# Learned estimates of DFT results for materials that may not exist

[ML-r²SCAN] thallium in tungsten at 450 K: free energy change per solute atom on segregation from the bulk to grain boundaries = -1.90 eV
[an ML model of a learned potential] a-SiO2–SrO–Al2O3–TiO2 (41.5 mol% SiO2, 31.7 mol% SrO, 9.3 mol% Al2O3, 17.5 mol% TiO2): ρ = 3.29 g/cm3
[ML-r²SCAN] Na4Sr2Ti2SiO10 (space group P-1): hole effective mass = 4.7 m0
[ML-r2SCAN+rVV10] Na (110)/Al-terminated AlB2 (0001) interface (remark: this method failed a lab check): interfacial cleavage energy = 1.35 J/m²
[ML-r²SCAN] YbNi8AgIr8 (space group P-31m): ΔEf = -0.04 eV/atom
[ML-r2SCAN+rVV10] amorphous Sb38Ge6Se50Si6 (remark: a learned potential made the glass): per-atom formation energy = -0.16 eV/atom
[ML-GW (G0W0 from r2SCAN)] MnGa2(N3)N2 (space group Cmc2_1): predicted Eg = 0.98 eV
[an ML model of a dielectric-dependent hybrid with spin–orbit coupling] Sr0.5Ca0.5ZrO3/CaTiO3 heterostructure, (001) orientation, at the in-plane lattice constant of BaSnO3 (remark: this method failed a lab check): conduction band offset Ec(CaTiO3) − Ec(Sr0.5Ca0.5ZrO3) = -1.77 eV
[ML-r2SCAN+rVV10 with HSE06 band edges] cubic GeTe (100)/InP (110): valence band offset Ev(GeTe) − Ev(InP) = 1.08 eV
[ML-r²SCAN] Ba2NdNbS6 (110) (space group Fm-3m): surface formation energy = 0.50 J/m²
[ML-r2SCAN with HSE06 band edges] IrSbSe (space group P2_13), N(Se) defect (remark: further charges may be stable): acceptor ionization energy (0/-) = 0.74 eV
[ML-r2SCAN+U] AgCrOCl4 (space group Cccm): predicted Eg = 0.00 eV